These notes report only estimates from a machine-learned model of what the named methods would give, not calculations or measurements. Some random noise has been added.

Property: interfacial segregation energy (energy at the preferred interface site, taking the semiconductor interior as zero); system: the S_i defect at an interface site in the Re/Si(001) stack (remark: an idealized interface); ML-r2SCAN value: about -1.7 eV.
Modelling the S interstitial at the plane of contact between amorphous Al0.9Mg0.1O1.45 and SiGe(001) (remark: an idealized interface; a learned potential made the glass) with ML-r2SCAN, one finds that the best-site segregation energy (interface minus semiconductor interior) is about -2.3 eV.
We consider substitutional N on the Ge site at the interface of Ge(110) with an overlayer of V3Pt (relaxed from COD 1538794) (remark: an idealized interface), for which the ML-r2SCAN segregation energy (best interface site versus semiconductor bulk, negative values favour pile-up) is about -2.21 eV.
The interfacial dopant segregation energy for Ni2Ge on Ge(110) with one As atom in place of a host Ge atom at the interface (remark: an idealized interface), according to ML-r2SCAN, is -0.68 eV.
Q: What is the ML-r2SCAN dopant segregation energy (best interface site relative to the semiconductor interior, negative if the interface is preferred) for one Cu atom in an interstitial position at the buried interface of Yb3Ge5 (AlB2 type with ordered vacancies)-covered SiGe(001) (remark: an idealized interface)? A: -2.30 eV.
The predicted best-site segregation energy (interface minus semiconductor interior) for one Be atom in place of a host Si atom at the interface between HfN and SiGe(110) (remark: an idealized interface), using ML-r2SCAN, is 0.0 eV.
